These calculated values have been blurred a little, so none is exact

Calculations on the W_Hf-V_Hf pair in monoclinic HfO2 with approximate HSE06 (remark: W_Hf–v_Hf(+2) can rearrange into a lower defect; the host may rearrange around W_Hf–v_Hf(+2); a lower state of W_Hf–v_Hf(+2) may be missing; the host may rearrange around W_Hf–v_Hf(+1); W_Hf–v_Hf can rearrange into a lower defect) yield a +2/+1 thermodynamic level (from VBM) of 0.91 eV.